crystal, space group, case, functional, remark, (+1/0) level relative to the valence band maximum [eV]
MgZnO2, Pmc21, Zn on O's site, ML-DD-RSH-CAM, further charges may be stable, 4.4
MgSnP₂, "P2₁/c, no. 14", antisite Mg on the P sublattice, ML-r²SCAN+rVV10 with HSE06 band edges, further charges may be stable, 0.9
Cu₂CdGeSe₃S, "Cm, no. 8", Fe substituting for Cu, ML-r²SCAN with HSE06 band edges, further charges may be stable, 0.9
SrMgAsF, "P4/nmm, no. 129", antisite F on the As sublattice, ML-HSE06, further charges may be stable, 1.4